{"compound": "cubic ZnTe(110) grown on cubic Ho2O3(110)", "method": "ML-r2SCAN+rVV10", "remark": "this method failed a lab check", "work of separation [J/m²]": 0.54}
{"compound": "cubic ZnRh2O4(111) grown on orthorhombic NiSb2(010)", "method": "ML-r2SCAN+rVV10", "remark": "this method failed a lab check", "work of separation [J/m²]": 1.89}
{"compound": "orthorhombic AlGaN2(100) [wurtzite (11-20)] grown on tetragonal ThCl4(101)", "method": "ML-r2SCAN+rVV10", "remark": "this method failed a lab check", "work of separation [J/m²]": 0.71}
{"compound": "I-4 Ni3P(101) on P63/mcm Y5Si3(0001)", "method": "ML-r2SCAN+rVV10", "remark": "this method failed a lab check", "work of separation [J/m²]": 3.46}
{"compound": "tetragonal WSi2(001) grown on hexagonal CdS(10-10)", "method": "ML-r2SCAN+rVV10", "remark": "this method failed a lab check", "work of separation [J/m²]": 1.15}
{"compound": "I4/mcm Mo5Ge3(101) on Fm-3m Ag(111)", "method": "ML-r2SCAN+rVV10", "remark": "this method failed a lab check", "work of separation [J/m²]": 2.47}
{"compound": "hexagonal CdSe(10-10) grown on monoclinic GeS2(001)", "method": "ML-r2SCAN+rVV10", "remark": "this method failed a lab check", "work of separation [J/m²]": 0.18}
{"compound": "tetragonal TaRu(101) grown on cubic ZrCoBi(110)", "method": "ML-r2SCAN+rVV10", "remark": "this method failed a lab check", "work of separation [J/m²]": 3.59}
{"compound": "cubic Na(100) grown on tetragonal TeO2(101)", "method": "ML-r2SCAN+rVV10", "remark": "this method failed a lab check", "work of separation [J/m²]": 1.81}
{"compound": "orthorhombic CaNb2O4(100) grown on tetragonal SnO2(110)", "method": "ML-r2SCAN+rVV10", "remark": "this method failed a lab check", "work of separation [J/m²]": 1.71}
{"compound": "P-3m1 Er2O2Se(0001) on Fm-3m HfO2(111)", "method": "ML-r2SCAN+rVV10", "remark": "this method failed a lab check", "work of separation [J/m²]": 2.42}
{"compound": "cubic Bi12SiO20(100) grown on orthorhombic LaLuO3(100)", "method": "ML-r2SCAN+rVV10", "remark": "this method failed a lab check", "work of separation [J/m²]": 1.24}
{"compound": "cubic ScS(100) grown on cubic NdS(100)", "method": "ML-r2SCAN+rVV10", "remark": "this method failed a lab check", "work of separation [J/m²]": 0.83}
{"compound": "cubic Mo(111) grown on tetragonal PtS(101)", "method": "ML-r2SCAN+rVV10", "remark": "this method failed a lab check", "work of separation [J/m²]": 3.18}
{"compound": "tetragonal CoPt(101) grown on tetragonal TiGa3(112)", "method": "ML-r2SCAN+rVV10", "remark": "this method failed a lab check", "work of separation [J/m²]": 3.91}
{"compound": "P42/mnm SnO2(100) on I4/mmm Ba2ZrO4(001)", "method": "ML-r2SCAN+rVV10", "remark": "this method failed a lab check", "work of separation [J/m²]": 0.53}